compound & method & remark & n-type Schottky barrier [eV] \\
\hline
Fd-3m LaPt2(110) on P-4m2 InGaAs2(001) [zincblende (100)] & ML-r²SCAN+rVV10 with HSE06 band edges & this method failed a lab check & 0.05 \\
I4/mmm Pt2Si(101) on Fm-3m CdO(100) & ML-r²SCAN+rVV10 with HSE06 band edges & this method failed a lab check & -0.68 \\
P63/mmc PtSb(10-10) on Fm-3m K2SnCl6(111), fit 3 & ML-r²SCAN+rVV10 with HSE06 band edges & this method failed a lab check & 0.61 \\
Y4C5(010) [Pbam]/Al2O3(01-12) [R-3c], lattice match 2 & ML-r²SCAN+rVV10 with HSE06 band edges & this method failed a lab check & 3.38 \\
Nb2B3(010) [Cmcm]/InAs(110) [F-43m] & ML-r²SCAN+rVV10 with HSE06 band edges & this method failed a lab check & -0.25 \\
Hf(0001) [P6_3/mmc]/Ba3As14(010) [P2_1/c] & ML-r²SCAN+rVV10 with HSE06 band edges & this method failed a lab check & 1.00 \\
TaSi2(0001) [P6_422]/Rb2PbCl6(111) [Fm-3m] & ML-r²SCAN+rVV10 with HSE06 band edges & this method failed a lab check & -0.22 \\
P63/mcm Zr5Ge3(10-10) on F-43m ZrCoBi(110) & ML-r²SCAN+rVV10 with HSE06 band edges & this method failed a lab check & 0.52 \\
TaN(100) [Fm-3m]/PbS(100) [Fm-3m] & ML-r²SCAN+rVV10 with HSE06 band edges & this method failed a lab check & -0.58 \\
Hf(10-11) [P6_3/mmc]/SrTiO3(110) [Pm-3m] & ML-r²SCAN+rVV10 with HSE06 band edges & this method failed a lab check & 0.00 \\
NbGa3(001) [I4/mmm]/ZrS2(0001) [P-3m1] & ML-r²SCAN+rVV10 with HSE06 band edges & this method failed a lab check & 0.20 \\
Im-3m Mo(110) on R-3m B6As(01-12) & ML-r²SCAN+rVV10 with HSE06 band edges & this method failed a lab check & 1.24 \\
YSi2(103) [I4_1/amd]/CaAl4O7(110) [C2/c] & ML-r²SCAN+rVV10 with HSE06 band edges & this method failed a lab check & 1.78 \\
Mo5Si3(110) [I4/mcm]/MgAl2O4(111) [Fd-3m] & ML-r²SCAN+rVV10 with HSE06 band edges & this method failed a lab check & 2.86 \\
BiTi8O7(010) [Cmmm]/MgCN2(11-20) [R-3m], lattice match 2 & ML-r²SCAN+rVV10 with HSE06 band edges & this method failed a lab check & 1.81 \\
ZrS(001) [P4/nmm]/InAs(100) [F-43m] & ML-r²SCAN+rVV10 with HSE06 band edges & this method failed a lab check & -0.42 \\
IrO2(110) [P4_2/mnm]/LiNbO3(11-20) [R3c] & ML-r²SCAN+rVV10 with HSE06 band edges & this method failed a lab check & 2.02 \\
NdTe(100) [Fm-3m]/PbZrO3(011) [Pbam] & ML-r²SCAN+rVV10 with HSE06 band edges & this method failed a lab check; 4f levels left out & 0.14 \\
NiSi2(110) [Fm-3m]/BaTi2O5(10-1) [C2] & ML-r²SCAN+rVV10 with HSE06 band edges & this method failed a lab check & 0.39 \\
NbIr(101) [P4/mmm]/Cu2CdSiS4(010) [Pmn2_1] & ML-r²SCAN+rVV10 with HSE06 band edges & this method failed a lab check & 1.13 \\
Ta(110) [Im-3m]/RbI(100) [Fm-3m] & ML-r²SCAN+rVV10 with HSE06 band edges & this method failed a lab check & 0.97 \\
SrPd5(0001) [P6/mmm]/YF3(010) [Pnma] & ML-r²SCAN+rVV10 with HSE06 band edges & this method failed a lab check & 3.70 \\
Ag(110) [Fm-3m]/CuInS2(101) [I-42d] & ML-r²SCAN+rVV10 with HSE06 band edges & this method failed a lab check & 0.36 \\
Nb2Se(001) [C2/m]/InSe(0001) [P6_3/mmc] & ML-r²SCAN+rVV10 with HSE06 band edges & this method failed a lab check & -0.32 \\
P21/c Pt5Se4(001) on P4/mbm KAlF4(001) & ML-r²SCAN+rVV10 with HSE06 band edges & this method failed a lab check & 5.58 \\
V(111) [Im-3m]/CoF2(101) [P4_2/mnm] & ML-r²SCAN+rVV10 with HSE06 band edges & this method failed a lab check & 2.35 \\
PtCoO2(01-12) [R-3m]/AlAs(110) [F-43m] & ML-r²SCAN+rVV10 with HSE06 band edges & this method failed a lab check & 0.88 \\
Ir3Si(101) [I4/mcm]/Mg3NF3(100) [Pm-3m], lattice match 2 & ML-r²SCAN+rVV10 with HSE06 band edges & this method failed a lab check & 2.88 \\
CuAl(10-1) [C2/m]/CdSiAs2(110) [I-42d] & ML-r²SCAN+rVV10 with HSE06 band edges & this method failed a lab check & 0.67 \\
Ag(100) [Fm-3m]/Ca3VN3(010) [Cmcm] & ML-r²SCAN+rVV10 with HSE06 band edges & this method failed a lab check & 1.19 \\
W2B(001) [I4/mcm]/SnS2(0001) [P-3m1] & ML-r²SCAN+rVV10 with HSE06 band edges & this method failed a lab check & 0.75 \\
ZrB12(110) [Fm-3m]/SrGa4O7(100) [C2/c] & ML-r²SCAN+rVV10 with HSE06 band edges & this method failed a lab check & 0.83 \\